Estimates from a network trained on simulations for possibly hypothetical materials (not calculations)

We ran ML-r2SCAN on a Zr5Si3/4H-SiC (000-1) stack and found that its interface energy E_int is 1.82 J/m². We ran ML-r2SCAN+rVV10 on tin hafnium indium oxide glass (Sn0.67Hf0.21In0.12O1.94) (remark: a learned potential made the glass) and found that its Young modulus is 131 GPa. We ran ML-r2SCAN on a neutral vacancy on the Ca sublattice in pyrochlore Ca2Ru2O7 (Ca-rich) and found that its defect formation enthalpy ΔHf is 8.89 eV. We ran ML-r2SCAN+U on monoclinic Ni5Sb3O12 in Cc, no. 9 and found that its G is 74 GPa. When PbTiO3/La0.5Y0.5Al0.25Sc0.75O3 on SrZrO3(001) is calculated with an ML model of a dielectric-dependent hybrid with spin–orbit coupling (remark: this method failed a lab check), the valence band offset ΔEv (positive if lower in La0.5Y0.5Al0.25Sc0.75O3) is 1.08 eV. When a solid solution of indium in silver at a temperature of 800 K is calculated with ML-r2SCAN, the intergranular segregation free energy is -0.11 eV. When H in an interstitial position in hexagonal actinium chloride (AcCl3) in P63/m, no. 176 (at the chemical potential limit most favorable to the defect) is calculated with ML-r2SCAN+rVV10 with HSE06 band edges (remark: further charges may be stable), the ΔHf (EF = E_VBM + Eg/2) is 2.14 eV. When Zn in an interstitial position in orthorhombic BeSiN2 in Pna21, no. 33 (at the chemical potential limit most favorable to the defect) is calculated with ML-r2SCAN with HSE06 band edges (remark: further charges may be stable), the ΔHf (EF = E_VBM + Eg/2) is 6.96 eV. When S-As-Ge glass (25 at.% As and 24 at.% Ge, balance S) is calculated with ML-r2SCAN+D3 (remark: a learned potential made the glass), the formation energy is -0.15 eV per atom. When a film of V2C (110) (Pbcn) on SiB3 (100) (Imma) is calculated with ML-r2SCAN+rVV10 (remark: this method failed a lab check), the work of separation (WoS) is 4.83 J/m². We ran ML-r2SCAN+rVV10 on K3NaNp3Se8 in R-3m and found that its valence-band hole effective mass is 4.7 m₀. When the sulfur–bismuth anti-site defect pair in trigonal YSBiO6 in P-31c, no. 163 (charge: 0) is calculated with ML-r2SCAN+U, the energy cost of swapping two nearby atoms is 4.06 eV. We ran ML-r2SCAN+rVV10 on Se6H9F3O3 in P21 and found that its valence-band hole effective mass is 1.26 m₀. When Br on the Se site in monoclinic La4N2Se3 in C2/c, no. 15 is calculated with ML-r2SCAN+rVV10 with HSE06 band edges (remark: further charges may be stable), the (1+/0) defect level above the top of the valence band is 2.39 eV. When the silicon–germanium anti-site defect pair in tetragonal GeSi9 in P-4, no. 81 (charge: 0) is calculated with ML-r2SCAN, the energy cost of swapping two nearby atoms is -0.01 eV. When orthorhombic zirconium tungsten rhenium nitride (ZrWRe2N6) in C2221, no. 20 is calculated with ML-r2SCAN, the isotropic average of the lattice thermal conductivity tensor at room temperature without isotopic disorder (phonon Boltzmann equation, r2SCAN meta-GGA) is 35 W/m·K. When monoclinic LiCu(SeO4)(OH) in P21/m, no. 11 is calculated with ML-r2SCAN, the electron band mass is 11.6 m₀. We ran ML-r2SCAN+rVV10 on bilayer VMoS4 (remark: this method failed a lab check) and found that its reversible work of separation per unit interface area is 0.367 J/m². When Y on the Ba site in orthorhombic barium germanide (Ba2Ge) in Pnma, no. 62 is calculated with ML-HSE06 (remark: further charges may be stable), the (1+/0) defect level above the top of the valence band is 0.31 eV. We ran ML-HSE06 with spin–orbit coupling on the In0.375Al0.375Ga0.25As0.625P0.375/In0.9375Ga0.0625As0.1875P0.8125 heterojunction on a (001) In0.75Al0.25As substrate (remark: this method failed a lab check) and found that its conduction band offset ΔEc (positive if lower in In0.375Al0.375Ga0.25As0.625P0.375) is -0.31 eV. We ran ML-r2SCAN+rVV10 on Os (0001) bonded to Nb2C (01−11) (anti-CdI2 structure) (remark: this method failed a lab check) and found that its interfacial cleavage energy is 4.80 J/m². We ran ML-r2SCAN+rVV10 on single-layer WSi2N4 on a HfN (100) electrode and found that its unrelaxed work of separation W_sep is 0.70 J/m². We ran ML-r2SCAN+rVV10 with HSE06 band edges on Li on the Mg site in rhombohedral Mg2BrF3 in R-3m, no. 166 (remark: further charges may be stable) and found that its (0/1-) defect level above the top of the valence band is 1.73 eV. When the hexagonal intermetallic WIr2 (10-11) surface in P6/mmm, no. 191 is calculated with ML-RPBE, the S adsorption energy (RPBE) is -2.25 eV. When orthorhombic Ba2YbCu3O7 is calculated with ML-r2SCAN, the bulk modulus is 129 GPa. We ran ML-r2SCAN with HSE06 band edges on Na on the Ba site in orthorhombic barium gallium oxide (BaGa4O7) in Pmn21, no. 31 (remark: further charges may be stable) and found that its (0/1-) defect level above the top of the valence band is 1.42 eV. We ran ML-r2SCAN+rVV10 on amorphous Si77B23 oxynitride with 59% N (remark: a learned potential made the glass) and found that its mass per unit volume is 2.62 g/cc. We ran ML-r2SCAN+rVV10 with HSE06 band edges on La2O2Te (101) (I4/mmm) contacted by MoO2 (10-1) (P21/c) (remark: this method failed a lab check) and found that its Ec − EF at the interface is 2.79 eV. When N on O's site in BaNiO3 in P63/mmc is calculated with ML-r2SCAN with HSE06 band edges (remark: further charges may be stable), the (1+/0) defect level above the top of the valence band is 1.28 eV. When the (001) surface of YMn4Si2 in Pnma is calculated with ML-r2SCAN, the E_vac − EF is 3.66 eV. We ran ML-r2SCAN on Ag3Ta on amorphous HfO2 (remark: a learned potential made the glass; this method failed a lab check) and found that its effective work function is 3.90 eV. When the cubic Fr2Si12H12 (110) surface in Fm-3, no. 202 (from the bulk band edges) is calculated with ML-r2SCAN, the IP is 5.31 eV.